Surrogate-model predictions

Compound, Symmetry, Case, Method, Pair binding energy (energy released on pairing) for (Al_Si–N_i)⁰ from Al_Si⁻¹ + N_i⁺¹ [eV]
3C-SiC, F-43m, Al on Si's site next to interstitial N, surrogate HSE06, 1.05